Estimated by a model fitted to DFT

With ML-predicted HSE06, we obtain for a defect pair of a lattice vacancy and interstitial vanadium in elemental silicon-I a binding energy (positive if they attract) (v_Si(0) + vanadium_i(+1) → v_Si–vanadium_i(+1)) of 2.42 eV.
Calculations on the nearest-neighbour pair of an extra H atom between lattice sites and Ba substituting for Hf in Hf0.5Zr0.5O2 in hafnia's polar orthorhombic form, with Hf and Zr in alternate (001) planes with surrogate HSE06 yield a binding energy (positive if they attract) (Fermi level at the host's own trapped hole's level) of 0.23 eV.